Values estimated by a neural network for materials that may not exist (not calculations)

ML-r2SCAN+U run on Sr2Cr2F10·H2O [Cmce, orthorhombic] finished: hole mass = 26.9 m_e
ML-HSE06 + spin-orbit coupling run on In0.125Al0.75Ga0.125N/gallium nitride heterojunction, pseudomorphic on AlN(0001) (remark: this method failed a lab check) finished: hole barrier from the first layer into the second = -0.42 eV
ML-r2SCAN with HSE06 band edges run on YGa2 on indium phosphide (110) (remark: this method failed a lab check) finished: electron barrier = 0.18 eV
ML-r2SCAN+rVV10 run on C5H6ClN3O2 [P-1, triclinic] finished: energy of formation = -0.29 eV per atom
ML-r2SCAN run on TiS on ZnSe(001) finished: interface energy = 0.33 J/m²
ML-r2SCAN+rVV10 run on C8Li2O4Cl4 [P21/c, monoclinic] finished: energy of formation = -0.72 eV per atom
ML-r2SCAN run on Ba6Ru3O14 [P3], (0001) surface finished: surface energy = 0.40 J/m²
ML-r2SCAN+rVV10 run on AgNd3SiS7 [P63, hexagonal], (10-10) slab, from the bulk band edges (remark: 4f levels left out) finished: ionization potential = 5.68 eV
ML-r2SCAN run on K2IF7 [C2/c, monoclinic] finished: mean electron mass = 6.1 electron masses
ML-r2SCAN run on intermetallic Nb2PdAl3 [P63/mmc, hexagonal] finished: bulk modulus = 170 GPa
ML-DD-RSH-CAM with spin-orbit coupling run on calcium mercury selenide (Ca4HgSe5) [R3m, rhombohedral] finished: predicted band gap = 2.46 eV
ML-r2SCAN run on intermetallic Ca3LaGa2 [Pmc21, orthorhombic] finished: predicted band gap = 0.00 eV
ML-r2SCAN+rVV10 run on potassium tin arsenide (KSnAs) [P-3m1, trigonal], (11-22) slab finished: surface energy = 0.52 J/m²
ML-r2SCAN+rVV10 run on amorphous Ge20Si10Ga6Te64 (remark: a learned potential made the glass) finished: formation energy = 0.00 eV/atom
ML-r2SCAN+rVV10 run on BaSiN2(010)/tungsten diselenide (0001) junction (remark: this method failed a lab check) finished: work of separation = 0.45 J/m²
ML-r2SCAN+rVV10 run on cesium potassium bismuth chloride (Cs2KBiCl6) [P21/c, monoclinic] finished: energy of formation = -1.96 eV per atom